Estimates for ideal, clean interfaces

* Ti(0001) on B-ended VB2(0001) (aluminium diboride structure): ML-predicted r²SCAN+rVV10 (remark: this method has passed no lab check, and failed one on pairs that react) work of separation W_sep 8.08 J/m2
* hexagonal Ti(0001) with an antifluorite Rh2P(111) overlayer: ML-predicted r²SCAN+rVV10 work of separation W_sep 4.47 J/m2
* hexagonal YB2(10-11) with a cubic Nb3Pt(100) overlayer: ML-predicted r²SCAN+rVV10 work of separation W_sep 3.62 J/m2
* rhombohedral ScAlCO(01-12) with a cubic In2O3(100) overlayer: ML-predicted r²SCAN+rVV10 work of separation W_sep 1.75 J/m2